Estimates, from a fitted model

# ML-estimated energy of formation [eV/at.]; ML-estimated Youngs modulus [GPa]; ML-estimated shear modulus G [GPa]; ML-estimated point of fusion [K]; ML-estimated highest optical phonon frequency [cm⁻¹]
MnH₂S₃: -0.44, 37.9, 15.1, 715, 1847
TaGa₄Ni (Cmcm): -0.32, 159, 61, 1112, 274
Sn2Ni: -0.24, 99, 36.6, 1014, 179
Dy₄Ge₃Te₁₂ (P2₁/c): -0.88, 46.6, 18.2, 1240, 218
KFe₂B₃O₈ (F4̄3m): -2.28, 99, 38.5, 1291, 1388
Rh₃Te₈: -0.39, 118, 48.4, 1263, 216
Zr0.92Hf0.08N0.56: -1.50, 234, 91, 2469, 534
Cs₃SmBr₆ (Fm3̄m): -2.16, 15.4, 5.9, 1063, 170
AsF₃: -2.19, 16.8, 7.0, 299, 686
B₄Ag₆Se₉ (P1): -0.16, 34.7, 12.9, 880, 797
Ti2Rh: -0.55, 127, 47.6, 1756, 301
YbPt₅: -0.53, 224, 84, 2167, 234
SBr₄: -0.13, 12.5, 4.77, 308, 414
Br₃CdK: -1.48, 24.4, 9.4, 703, 192
ScI3: -1.40, 23.5, 9.2, 1009, 248
BiS0.21Se0.79I: -0.36, 29.3, 11.6, 801, 242
TbTeBr: -1.82, 36.7, 14.6, 1477, 184
Ca₀.₄₃Fe₀.₅₇O (Fm3̄m): -2.26, 135, 52, 1788, 589
Al₂Ni: -0.47, 145, 55, 1486, 328
LiPd7Rh3: -0.06, 195, 72, 1618, 264
HfBr₃: -1.56, 25.6, 9.5, 870, 239
BaGa: -0.44, 38.2, 15.0, 1023, 139
Rb₂CdBr₄ (Pnma): -1.67, 15.8, 6.1, 750, 178
FeSnAg₂Se₄: -0.31, 40.2, 14.7, 978, 237